Surrogate-model predictions

With ML-estimated r2SCAN+rVV10, we obtain for Fm-3m VN(100) on Pm-3m SrTiO3(100) (remark: this method failed a lab check: work of separation) a work of separation of 2.3 J/m².
Calculations on orthorhombic SrSn(010)/hexagonal NbAu2(11-20) with ML-estimated r2SCAN+rVV10 yield a work of separation of 1.8 J/m².
With ML-estimated r2SCAN+rVV10, we obtain for Fm-3m Ag(110) on P4/mmm FePd(001) a work of separation of 2.7 J/m².
With ML-estimated r2SCAN+rVV10, we obtain for fcc Al(111)/WC-type ZrTe(10-10) a work of separation of 0.6 J/m².
With ML-estimated r2SCAN+rVV10, we obtain for oP10-CrB4(001)/L12 ScRh3(111) a work of separation of 4.9 J/m².
With ML-estimated r2SCAN+rVV10, we obtain for CsCl-type YbIn(100)/cubic ScPt3(100) a work of separation of 3.6 J/m².
With ML-estimated r2SCAN+rVV10, we obtain for cubic CoAl(110)/cubic RuSi(110) (remark: this method failed a lab check: work of separation) a work of separation of 4.2 J/m².
Calculations on tetragonal V8N(110)/cubic Pd16S7(110) with ML-estimated r2SCAN+rVV10 yield a work of separation of 5 J/m².
Calculations on Ca(111) on Mo-ended Mo3Si(110) (A15 structure) with ML-estimated r2SCAN+rVV10 (remark: this method has passed no lab check, and failed one on pairs that react) yield a work of separation of 2.3 J/m².
Calculations on Fm-3m Rh(100) on Aem2 Bi2TeO5(100) with ML-estimated r2SCAN+rVV10 (remark: this method failed a lab check: work of separation) yield a work of separation of 1.4 J/m².
With ML-estimated r2SCAN+rVV10, we obtain for P63/mmc InSe(0001) on Pmn21 Cu2ZnSiS4(010) a work of separation of 0.3 J/m².
With ML-estimated r2SCAN+rVV10, we obtain for C15 YPt2(110)/rhombohedral RbPrSe2(10-14) (remark: this method failed a lab check: work of separation) a work of separation of 1.2 J/m².